Estimates for ideal, clean interfaces

We ran ML-predicted r2SCAN+rVV10 on cubic HfMo₂(111) covered by hexagonal Nb₄AlC₃(0001) and found that its work of separation W_sep is 5.71 J m⁻². We ran ML-predicted r2SCAN+rVV10 on rhombohedral IrF₃(0001) covered by tetragonal MoO₂(100) (remark: this method failed a lab check: work of separation) and found that its work of separation W_sep is 1.43 J m⁻². We ran ML-predicted r2SCAN+rVV10 on orthorhombic CaAg(010) covered by tetragonal NbIr(100) and found that its work of separation W_sep is 2.99 J m⁻². When tetragonal MoSi₂(001) covered by cubic PrMg(110) is calculated with ML-predicted r2SCAN+rVV10, the work of separation W_sep is 3.07 J m⁻². When Fm-3m NbC(100) on R-3m LaCuO2(01-12) is calculated with ML-predicted r2SCAN+rVV10 (remark: this method failed a lab check: work of separation), the work of separation W_sep is 1.17 J m⁻². When hexagonal WC(101̄0) covered by tetragonal MoB(001) is calculated with ML-predicted r2SCAN+rVV10, the work of separation W_sep is 4.94 J m⁻². When rhombohedral B₆P(101̄1) covered by cubic Nb₃Sn(110) is calculated with ML-predicted r2SCAN+rVV10 (remark: this method failed a lab check: work of separation), the work of separation W_sep is 5.68 J m⁻². When 4H SiC(112̄0) covered by tetragonal CoSn₂(101) is calculated with ML-predicted r2SCAN+rVV10 (remark: this method failed a lab check: work of separation), the work of separation W_sep is 2.03 J m⁻².